compound  method  specific interface energy γi [J m⁻²]
HfN on H-terminated diamond(110)  ML-r2SCAN  0.43
TaNi2Ga on Si(111), with segregated Ge  ML-r2SCAN  0.30
Mo3Si/4H-SiC(000-1) interface  ML-r2SCAN  2.21
La5Si3/SiGe(110) interface  ML-r2SCAN  -0.19
Zr2Rh/α-Ga2O3(0001) interface  ML-r2SCAN  -4.67
Li/AlSb(110) interface  ML-r2SCAN  -2.26
Zr2Ga/O-terminated diamond(111) interface  ML-r2SCAN  -6.33
VRh/N-terminated diamond(001) interface  ML-r2SCAN  2.35
FeGe/ZnSe(001) interface  ML-r2SCAN  1.55
Rh2P/Si(001) interface, with interfacial Li  ML-r2SCAN  0.12
ScB2/Si(001) interface, with interfacial Sr  ML-r2SCAN  1.23
K/CdSe(000-1) interface  ML-r2SCAN  -2.06
ErSb/AlN(0001) interface  ML-r2SCAN  1.48
TiGe2/β-Ga2O3(100) interface  ML-r2SCAN  -1.18
ScNi2Ga/ZnO(0001) interface  ML-r2SCAN  -3.10
ScGe on In2AsP(001)  ML-r2SCAN  -0.32
Tl on AlSb(110)  ML-r2SCAN  0.56
HfGe/BeTe(001) interface  ML-r2SCAN  0.87
Mg/H-terminated diamond(111) interface  ML-r2SCAN  -0.27
Au2Ga/AlGaSb2(001) interface  ML-r2SCAN  0.25
Hf2Cu/diamond(111) interface  ML-r2SCAN  2.24
ScSn2/In2AsP(001) interface  ML-r2SCAN  -0.13
Nb3Sb/Ge(110) interface  ML-r2SCAN  0.76
Dy on 3C-SiC(001)  ML-r2SCAN  0.81